Calculated results with some random noise added

monoclinic ZrO2, vacant O site next to a V_O vacancy by approximate HSE06 → transition level above valence band (+3/+2) 3.52 eV
monoclinic HfO2, Cu at an interstitial site with Ca substituting for Hf as its nearest neighbour by approximate HSE06 → location of ε(+1/0) above the valence band edge 0.88 eV